{"compound": "Zr3Pt/a-ZrO2", "method": "ML-r2SCAN", "remark": "a learned potential made the glass", "unrelaxed work of adhesion [J/m^2]": 4.01}
{"compound": "AgTiTeO6", "space_group": "C2/c", "method": "ML-HSE06", "estimated band gap [eV]": 1.90}
{"compound": "SrYBS4", "space_group": "P21/m", "method": "ML-HSE06", "electronic contribution to the dielectric constant": 5.24}
{"compound": "YPdNi", "space_group": "F-43m", "method": "ML-r2SCAN", "G-modulus [GPa]": 28.0}
{"compound": "amorphous Ti49Ga33Sn18 oxide", "method": "ML-r2SCAN", "remark": "a learned potential made the glass", "DC dielectric constant": 18.7}
{"compound": "TiIr3(100) (Pm-3m)/AgIn5Se8(001) (P-42m) interface", "method": "ML-r2SCAN+rVV10 with HSE06 band edges", "remark": "this method failed a lab check", "n-type Schottky barrier height [eV]": 0.67}
{"compound": "MgBeSi2P4", "space_group": "C2", "system": "(10-1) surface", "method": "ML-r2SCAN+rVV10", "IP [eV]": 5.45}
{"compound": "CdCN2(01-12) (R-3m) deposited on CdS(100) (F-43m)", "method": "ML-r2SCAN+rVV10", "remark": "this method failed a lab check", "interfacial work of separation [J/m^2]": 0.60}
{"compound": "CsTmCdTe3", "space_group": "Cmcm", "method": "ML-HSE06", "remark": "4f levels left out", "estimated band gap [eV]": 2.22}
{"compound": "CaZr/a-HfO2", "method": "ML-r2SCAN", "remark": "a learned potential made the glass", "unrelaxed work of adhesion [J/m^2]": 3.03}
{"compound": "(011)-oriented Cs4K2Hg3Br4Cl8 surface", "space_group": "Pbam", "method": "ML-r2SCAN+rVV10", "surface formation energy [J/m^2]": 0.25}
{"compound": "KSrAsO4·8H2O", "space_group": "I4_1md", "method": "ML-r2SCAN", "remark": "without LO-TO splitting", "highest-frequency Γ mode without LO–TO splitting [cm^-1]": 3652}